Rough figures, taken from calculations and perturbed at random.

In the case of a S–In defect pair (S$_{\mathrm{N}}$–In$_{\mathrm{Ga}}$) in gallium(III) nitride, the association energy for neutral pair from neutral constituents (energy cost of separating the pair) from approximate HSE06 is about 0.33 eV.
At the approximate HSE06 level, the association energy for neutral pair from neutral constituents (energy cost of separating the pair) for a S–Pt defect pair (S$_{\mathrm{Si}}$–Pt$_{\mathrm{Si}}$) in silicon is about 1.80 eV.
The association energy for neutral pair from neutral constituents (energy cost of separating the pair) that approximate HSE06 assigns to a H–O defect pair (H$_{\mathrm{i}}$–O$_{\mathrm{P}}$) in gallium(III) phosphide is about 2.45 eV.
Using approximate HSE06, we find that the association energy for neutral pair from neutral constituents (energy cost of separating the pair) for a vacancy of Si next to interstitial H in 4H-SiC (P63mc) (remark: v_Si–H_i can rearrange into a lower defect; v_Si can rearrange into a lower defect) is about 4.45 eV.
Approximate HSE06 | a Ti–Sr defect pair (Ti$_{\mathrm{Hf}}$–Sr$_{\mathrm{Hf}}$) in orthorhombic hafnia (Pca2$_{1}$) (remark: the host may rearrange around Sr_Hf–Ti_Hf(0)) | association energy for neutral pair from neutral constituents (energy cost of separating the pair) | 0.82 eV
The approximate HSE06 prediction for the association energy for neutral pair from neutral constituents (energy cost of separating the pair) of a Cl–Be defect pair (Cl$_{\mathrm{C}}$–Be$_{\mathrm{Si}}$) in 4H-silicon carbide is 7.23 eV.
Applied to Ga on Si's site next to Se on Si's site in diamond cubic Si (Fd-3m), approximate HSE06 gives the association energy for neutral pair from neutral constituents (energy cost of separating the pair) as about 2.2 eV.
In the approximate HSE06 description of a Sr–Mg defect pair (Sr$_{\mathrm{Hf}}$–Mg$_{\mathrm{Hf}}$) in monoclinic ordered Hf$_{0.5}$Zr$_{0.5}$O$_{2}$ (Pc, an ordered alloy) (remark: the host may rearrange around Mg_Hf(0)), the association energy for neutral pair from neutral constituents (energy cost of separating the pair) is about 1.98 eV.
The approximate HSE06 value of the association energy for neutral pair from neutral constituents (energy cost of separating the pair) for a F–Sn defect pair (F$_{\mathrm{i}}$–Sn$_{\mathrm{Ge}}$) in zincblende Si$_{0.5}$Ge$_{0.5}$ (F$\bar{4}$3m, an ordered alloy) (remark: Sn_Ge–F_i(0) may not be converged; Sn_Ge(0) can rearrange into a lower defect; F_i can rearrange into a lower defect) is 0.40 eV.
Based on approximate HSE06, the association energy for neutral pair from neutral constituents (energy cost of separating the pair) for a Zn–O defect pair (Zn$_{\mathrm{Ga}}$–O$_{\mathrm{P}}$) in gallium(III) phosphide is estimated at 2.39 eV.
Method: approximate HSE06; property: association energy for neutral pair from neutral constituents (energy cost of separating the pair); structure: a Si–Si defect pair (Si$_{\mathrm{In}}$–Si$_{\mathrm{In}}$) in CuAu-I ordered In$_{0.5}$Ga$_{0.5}$As (an ordered alloy); value: about 0.04 eV.
Applied to a N–Mg defect pair (N$_{\mathrm{O}}$–Mg$_{\mathrm{Hf}}$) in monoclinic hafnia (P2$_{1}$/c), approximate HSE06 gives the association energy for neutral pair from neutral constituents (energy cost of separating the pair) as 2.25 eV.
System: a P–Cl defect pair (P$_{\mathrm{Te}}$–Cl$_{\mathrm{Te}}$) in cadmium telluride; functional: approximate HSE06; association energy for neutral pair from neutral constituents (energy cost of separating the pair): 2.3 eV.
Going by approximate HSE06, the association energy for neutral pair from neutral constituents (energy cost of separating the pair) for Ca on Al's site next to S on N's site in wurtzite AlN (P63mc) should be 4.64 eV.
The association energy for neutral pair from neutral constituents (energy cost of separating the pair) that approximate HSE06 assigns to As on Si's site next to interstitial H in zinc-blende SiGe (F-43m, an ordered alloy) (remark: As_Si–H_i(0) can rearrange into a lower defect; As_Si–H_i can rearrange into a lower defect) is about 1.0 eV.
We report the approximate HSE06 association energy for neutral pair from neutral constituents (energy cost of separating the pair) for Al on La's site next to interstitial H in hexagonal La2O3 (P-3m1) as about 0.67 eV.
